Estimates for ideal, clean interfaces

surrogate r2SCAN+rVV10 run on Nb₃Au (100) [Pm3̄n]/AlTi₄N₃ (0001) [P6₃/mmc] finished: interfacial work of separation = 4.68 J/m^2
surrogate r2SCAN+rVV10 run on V (110) [Im3̄m]/Mo₃Ga (110) [Pm3̄n] finished: interfacial work of separation = 5.39 J/m^2